ML estimates for possibly hypothetical materials

Fe (110) on Sr-terminated SrHfO₃ (101); ML-r2SCAN+rVV10 with HSE06 band edges; electron barrier 1.97 eV